Machine-learning estimates, not calculations

Within ML-predicted HSE06, Ag at a site normally held by Al as a nearest neighbour of Cl on the As sublattice in zinc-blende AlAs is found to have a binding energy (positive if they attract) (between neutral defects) of 3.39 eV.
Within estimated HSE06, a Ga_i interstitial beside a germanium atom occupying a gallium site in wurtzite GaN [P63mc] is found to have a binding energy (positive if they attract) (Ge_Ga(+1) + Ga_i(+1) → Ge_Ga–Ga_i(+2)) of -0.23 eV.
Within surrogate HSE06, interstitial O beside a Ge_Ga substitution in InGaZnO4 [P2/m] (an ordered alloy) is found to have a binding energy (positive if they attract) (Ge_Ga(+1) + O_i(+1) → Ge_Ga–O_i(+2)) of -0.76 eV.
Within ML-predicted HSE06, a C_As substitution beside Ag at a Ga site in zinc-blende GaAs is found to have a Fermi-level-dependent binding energy at the valence band's top of 0.02 eV.
Nb on Hf's site next to W on Hf's site in monoclinic HfO2 was studied in estimated HSE06, where its binding energy (positive if they attract) (Fermi level at the conduction band's bottom) equals -0.42 eV.
Y at a site normally held by Ca paired with Zn substituting for Ca at nearest-neighbour distance in CaF2 [Fm-3m] was studied in ML-estimated HSE06, where its binding energy (positive if they attract) (Y_Ca(+1) + Zn_Ca(+1) → Y_Ca–Zn_Ca(+2)) equals -0.11 eV.
The B-on-Si substitution next to substitutional Ga on the N site in beta-Si3N4 was studied in surrogate HSE06, where its binding energy associated with B_Si(-1) + Ga_N(+2) → B_Si–Ga_N(+1) equals 3.27 eV.
Within ML-predicted HSE06, the Fe_Al-Li_Al pair in wurtzite AlN [P63mc] is found to have a binding energy (positive if they attract) (Fermi level at the conduction band's bottom) of -1.01 eV.
Within estimated HSE06, a nearest-neighbor pair of a Cr interstitial and Se replacing a Si atom in diamond cubic Si is found to have a binding energy (positive if they attract) (Se_Si(0) + Cr_i(+1) → Se_Si–Cr_i(+1)) of 0.87 eV.
The first-neighbour pair formed by a single Si atom replacing S and Be substituting for W in 2H-WS2 [P63/mmc] was studied in surrogate HSE06, where its binding energy (positive if they attract) (Fermi level at the conduction band's bottom) equals -0.84 eV.
Within surrogate HSE06, a complex of a Ge_Y substitution and Ti at an Y site in cubic Y2O3 [Ia-3] is found to have a binding energy for all-neutral constituents of 1.37 eV.
A single Co interstitial and Y on the Hf sublattice side by side in HfZrO4 [Pc] (an ordered alloy) was studied in estimated HSE06, where its fixed-charge binding energy for Y_Hf(-1) + Co_i(+1) → Y_Hf–Co_i(0) equals 0.31 eV.
As occupying one O site and a single Ge atom replacing Hf on neighbouring sites in hafnon, HfSiO4 was studied in surrogate HSE06, where its association energy for As_O(-1) + Ge_Hf(0) → As_O–Ge_Hf(-1) equals 1.53 eV.
Within ML-HSE06, a single Cu interstitial and substitutional Hf on the Mg site on neighbouring sites in rock-salt MgO is found to have a binding energy (attraction positive) for Hf_Mg(+2) + Cu_i(+1) → Hf_Mg–Cu_i(+3) of -0.65 eV.
An O atom occupying a N site beside Ca substituting for B in BN [F-43m] was studied in ML-estimated HSE06, where its neutral complex dissociation energy equals 6.78 eV.
Na at a site normally held by Ge with Ge at an interstitial site as its nearest neighbour in rutile GeO2 [P42/mnm] was studied in estimated HSE06, where its fixed-charge binding energy (q = +3) equals 3.97 eV.
Within estimated HSE06, a nearest-neighbor pair of a Cr_i interstitial and oxygen at a phosphorus site in ZB InP is found to have a complex binding energy, O_P(0) + Cr_i(0) → O_P–Cr_i(0) of 0.68 eV.
In on Zr's site next to interstitial Cl in monoclinic ZrO2 was studied in estimated HSE06, where its binding energy with pair and constituents neutral equals 2.42 eV.
A complex of Mn occupying one Ge site and Se substituting for Ge at nearest-neighbour separation in germanium was studied in surrogate HSE06, where its binding energy of the complex formed via Mn_Ge(-1) + Se_Ge(+2) → Mn_Ge–Se_Ge(+1) equals 1.29 eV.
Se on the O sublattice next to the In-on-Ga substitution in β-Ga2O3 was studied in surrogate HSE06, where its pair binding energy (In_Ga(0) + Se_O(+2) → In_Ga–Se_O(+2)) equals -0.08 eV.
One O atom in an interstitial position as a nearest neighbour of Ba substituting for In in c-In2O3 was studied in ML-estimated HSE06, where its binding energy of the complex formed via Ba_In(0) + O_i(+1) → Ba_In–O_i(+1) equals 1.4 eV.
In on Si's site next to Mg on Si's site in 4H-SiC was studied in estimated HSE06, where its pair binding energy for a Fermi level at the valence band's top equals 0.15 eV.
P on O's site next to Sc on Al's site in rhombohedral LaAlO3 was studied in surrogate HSE06, where its complex binding energy for total charge +3 equals 0.33 eV.
The La_Zn-K_i pair in zinc-blende ZnSe [F-43m] was studied in ML-HSE06, where its binding energy with the Fermi level at the conduction band's bottom equals -0.17 eV.
Within estimated HSE06, a nearest-neighbor pair of a N_i interstitial and an extra, interstitial H atom in α-quartz SiO2 is found to have a binding energy of the complex formed via H_i(+1) + N_i(0) → H_i–N_i(+1) of 1.15 eV.
Y substituting for Sr in the first coordination shell of Na occupying one Sr site in tetragonal SrTiO3 was studied in ML-predicted HSE06, where its binding energy (positive if they attract) (Na_Sr(-1) + Y_Sr(+1) → Na_Sr–Y_Sr(0)) equals -0.13 eV.
Within surrogate HSE06, the Ta_Zn substitutional defect in the first coordination shell of the As_S substitutional defect in zinc-blende ZnS [F-43m] is found to have a binding energy when E_F lies at the valence band's top of -0.02 eV.
Within ML-HSE06, the 1NN complex of F at a site normally held by O with one Ge atom in place of a host Al atom in θ-Al2O3 is found to have an association energy for F_O(-1) + Ge_Al(-1) → F_O–Ge_Al(-2) of 1.29 eV.
A complex of Be replacing a C atom and a K atom occupying a C site in C [Fd-3m] was studied in ML-predicted HSE06, where its binding energy at E_F = mid-gap equals 4.91 eV.
Within estimated HSE06, the 1NN complex of a vacancy left by a missing W atom with substitutional Sn on the W site in 2H-WSe2 is found to have an equilibrium binding energy at mid-gap of 0.68 eV.
Interstitial K next to interstitial Ni in zinc-blende CdTe was studied in ML-predicted HSE06, where its energy gain upon K_i(+1) + Ni_i(+2) → K_i–Ni_i(+3) equals -0.53 eV.
A complex of Be replacing a B atom and a Sc_B substitution in cubic BAs was studied in ML-predicted HSE06, where its pair binding energy at total charge -1 equals 0.04 eV.